- HfAgInAu [Pmmm]: ML-DFT (r2SCAN) solar absorptivity of the opaque material 43.6 %
- Pt₇In₄V₂Mg₄La [Cm]: ML-DFT (r2SCAN) solar absorptivity of the opaque material 40.8 %